Predictions of a model fitted to DFT for materials that may not exist (not simulated directly)

[ML-r2SCAN+rVV10] Pnma Mg2SiO4(101) on R-3m RbHoSe2(0001): interface dipole = 1.61 eV
[ML-r2SCAN+rVV10] kesterite Cu2ZnGeTe4(001) on top of orthorhombic PbBr2(001): interface dipole = 0.40 eV
[ML-r2SCAN+rVV10] Pa-3 PtAs2(110) on Fm-3m YN(100): interface dipole = 1.84 eV
[ML-r2SCAN+rVV10] hexagonal CaAgAs(0001) on top of zircon-type CaCrO4(100): interface dipole = -2.56 eV
[ML-r2SCAN+rVV10] cubic BaO(100) on top of γ-Sr2GeSe4(010): interface dipole = -1.17 eV
[ML-r2SCAN+rVV10] P42/nmc HgI2(001) on Pnma NdBO3(100): interface dipole = -0.21 eV
[ML-r2SCAN+rVV10] monoclinic Ta2O5(111) on top of α-CdP2(010): interface dipole = 0.21 eV
[ML-r2SCAN+rVV10] rhombohedral LiPb(11-20) on top of trigonal CaMg2Sb2(0001): interface dipole = 0.37 eV
[ML-r2SCAN+rVV10] I-42d CuAlS2(101) on P63/mmc WSe2(0001): interface dipole = 0.30 eV
[ML-r2SCAN+rVV10] tetragonal NbAs(101) on top of zircon-type HfSiO4(101): interface dipole = 0.95 eV
[ML-r2SCAN+rVV10] trigonal HfSe2(0001) on top of cubic GaAs(110): interface dipole = 0.11 eV
[ML-r2SCAN+rVV10] monoclinic Cu2SiS3(010) on top of cubic Si(111), coincidence cell 2: interface dipole = 0.14 eV